{"formula": "Ce1 Hf1 O4", "sg": "I4₁/amd, No. 141", "case": "(100) facet", "xc": "ML-r2SCAN+rVV10", "surface energy σ [J m⁻²]": 1.2}
{"formula": "Ga1 In1 Mg14", "sg": "P4/mmm, No. 123", "case": "(110) facet", "xc": "ML-r²SCAN", "surface energy σ [J m⁻²]": 0.7}
{"formula": "Lu1 Nd1 O6 Sc2", "sg": "Pmn2₁, No. 31", "case": "(001) facet", "xc": "ML-r²SCAN", "surface energy σ [J m⁻²]": 1.5}
{"formula": "Ag2 Ga5 Mg4", "sg": "P2/m, No. 10", "case": "(001) facet", "xc": "ML-r²SCAN", "surface energy σ [J m⁻²]": 0.7}
{"formula": "Al3 Fe2 Ga3", "sg": "P6̄2m, No. 189", "case": "(101̄2) facet", "xc": "ML-r²SCAN", "surface energy σ [J m⁻²]": 1.2}
{"formula": "Ti3Mo", "sg": "R-3m", "case": "(01-18) surface", "xc": "ML-r²SCAN", "surface energy σ [J m⁻²]": 2.1}
{"formula": "Be1 Ge1 Mg1 O4", "sg": "Pnma, No. 62", "case": "(010) facet", "xc": "ML-r²SCAN", "surface energy σ [J m⁻²]": 1.3}
{"formula": "BaNiO3", "sg": "P63cm", "case": "(11-20) surface", "xc": "ML-r2SCAN+U", "surface energy σ [J m⁻²]": 0.7}
{"formula": "Al2 Ge1 Te1", "sg": "I4̄2d, No. 122", "case": "(101) facet", "xc": "ML-r2SCAN+rVV10", "surface energy σ [J m⁻²]": 0.9}
{"formula": "PbNbF7", "sg": "P21/m", "case": "(11-1) surface", "xc": "ML-r²SCAN", "surface energy σ [J m⁻²]": 0.2}
{"formula": "Ru2 Sc1 Zr1", "sg": "P4/mmm, No. 123", "case": "(102) facet", "xc": "ML-r2SCAN+rVV10", "surface energy σ [J m⁻²]": 2.6}
{"formula": "As24 In1 Mo11", "sg": "C2, No. 5", "case": "(111) facet", "xc": "ML-r²SCAN", "surface energy σ [J m⁻²]": 1.1}
{"formula": "As2 Au1 Sn4", "sg": "P1̄, No. 2", "case": "(101̄) facet", "xc": "ML-r2SCAN+rVV10", "surface energy σ [J m⁻²]": 0.6}
{"formula": "Al1 Cs1 O4 Ti1", "sg": "Imm2, No. 44", "case": "(010) facet", "xc": "ML-r²SCAN", "surface energy σ [J m⁻²]": 0.7}
{"formula": "Y2Au6Al", "sg": "P-3m1", "case": "(0001) surface", "xc": "ML-r²SCAN", "surface energy σ [J m⁻²]": 1.0}
{"formula": "DyPdSn", "sg": "Pnma", "case": "(201) surface", "xc": "ML-r²SCAN", "surface energy σ [J m⁻²]": 1.2}
{"formula": "Ag2 Al2 Zr1", "sg": "P4/nmm, No. 129", "case": "(113) facet", "xc": "ML-r²SCAN", "surface energy σ [J m⁻²]": 1.3}
{"formula": "Ac2 Te3", "sg": "Pnma, No. 62", "case": "(100) facet", "xc": "ML-r2SCAN+rVV10", "surface energy σ [J m⁻²]": 0.6}
{"formula": "Ga2 Hg3 O32 P8 Ti3", "sg": "C2/m, No. 12", "case": "(001) facet", "xc": "ML-r²SCAN", "surface energy σ [J m⁻²]": 0.6}
{"formula": "Re4As6Se3", "sg": "R3m", "case": "(31-42) surface", "xc": "ML-r²SCAN", "surface energy σ [J m⁻²]": 1.0}
{"formula": "palmierite-type Sr₃V₂O₈", "case": "(0001) facet", "xc": "ML-r2SCAN+U", "surface energy σ [J m⁻²]": 0.7}
{"formula": "ScOs2Si2", "sg": "I4/mmm", "case": "(100) surface", "xc": "ML-r²SCAN", "surface energy σ [J m⁻²]": 2.2}
{"formula": "Cu1 W1", "sg": "Pmma, No. 51", "case": "(100) facet", "xc": "ML-r²SCAN", "surface energy σ [J m⁻²]": 2.5}
{"formula": "Ru3Ag", "sg": "I4/mmm", "case": "(001) surface", "xc": "ML-r²SCAN", "surface energy σ [J m⁻²]": 1.2}